Estimates, from a fitted model

For each compound: ML-estimated volume resistivity [μΩ-cm]; ML-estimated bulk modulus [GPa]; ML-estimated enthalpy of formation ΔH_f [eV/atom]
La5Si2As2: 248 64 -1.1
Tb0.25Gd0.75: 153 38 -0.09
Cd4Er11Si9: 72 90 -0.73
SrB2 (P6/mmm): 37.7 100 -0.28
GeBPt3: 72 210 -0.36
CoLaB4: 52 180 -0.56
Ni3Cd2Al3Ho8Tb: 72 68 -0.46
NiFeBaSb2: 85 55 -0.55
Cu9Cd3Eu2P7: 96 90 -0.45
AlNb3C2 (P63/mmc): 96 210 -0.63
Hf2NO: 58 240 -2.3
MnLi: 56 37 -0.01
Au2InLa: 40.3 80 -0.71
Pt0.306Ni0.714Se: 101 100 -0.35
ZrPtGe0.4Si0.6: 399 190 -1.1
Mn0.61Fe0.39Ni2S4: 445 90 -0.56
Si2Rh: 24.2 180 -0.50
AuB2Ru2Gd: 100 190 -0.49
Ti6Ga16Ni7: 75 130 -0.50
CeP2: 235 79 -1.2
Zn12Nb: 23.0 90 -0.12
Os4Mg17Eu2: 93 60 -0.09
Ir2GeAu: 79 230 -0.06
Cr5H3: 53 190 -0.03
Ca3N: 13.7 33 -0.68
Co20Ti3B6: 63 240 -0.33
YCo2B2C: 42.9 190 -0.49
Cu2CsS2 (I4/mmm): 141 39 -0.70
RhIr8: 6.1 340 0.00
TlKGe: 177 26 -0.15
Au2Y: 13.8 110 -0.8
BiY2N: 86 80 -1.5